These calculated values have been blurred a little, so none is exact

{"formula": "diamond-cubic Ge", "sg": "Fd-3m", "case": "Ga on Ge's site next to In on Ge's site", "xc": "approximate DFT-HSE06", "pair binding energy for neutral defects (isolated defects minus complex) [eV]": -0.33}
{"formula": "wurtzite AlN", "sg": "P63mc", "case": "C on N's site next to S on N's site", "xc": "approximate DFT-HSE06", "pair binding energy for (C_{N}–S_{N})⁺² from C_{N}⁺¹ + S_{N}⁺¹ (isolated defects minus complex) [eV]": 0.36}
{"formula": "wurtzite GaN", "sg": "P63mc", "case": "Be on Ga's site next to interstitial F", "xc": "approximate DFT-HSE06", "remark": "Be_Ga–F_i can rearrange into a lower defect; F_i can rearrange into a lower defect", "pair binding energy for E_F at the CBM (isolated defects minus complex) [eV]": -0.97}
{"formula": "o-hafnium oxide", "sg": "Pca2_1, No. 29", "case": "Mg_{Hf}–Ta_{Hf} center", "xc": "approximate DFT-HSE06", "pair binding energy for E_F at midgap (isolated defects minus complex) [eV]": 0.59}
{"formula": "cubic Y2O3", "sg": "Ia-3", "case": "vacancy of O next to a vacancy of Y", "xc": "approximate DFT-HSE06", "pair binding energy for (Va_{O}–Va_{Y})⁻² from Va_{O}⁺¹ + Va_{Y}⁻³ (isolated defects minus complex) [eV]": 1.39}
{"formula": "α-quartz GeO2", "sg": "P3121", "case": "F on O's site next to Si on Ge's site", "xc": "approximate DFT-HSE06", "pair binding energy for (F_{O}–Si_{Ge})⁺¹ from F_{O}⁺¹ + Si_{Ge}⁰ (isolated defects minus complex) [eV]": -0.15}
{"formula": "alpha-alumina", "case": "La_{Al}–O_{i} center", "xc": "approximate DFT-HSE06", "pair binding energy for (La_{Al}–O_{i})⁺² from La_{Al}⁺¹ + O_{i}⁺¹ (isolated defects minus complex) [eV]": 0.48}
{"formula": "2H-tungsten diselenide", "case": "P_{Se}–Va_{Se} center", "xc": "approximate DFT-HSE06", "pair binding energy for (P_{Se}–Va_{Se})⁰ from P_{Se}⁰ + Va_{Se}⁰ (isolated defects minus complex) [eV]": 0.54}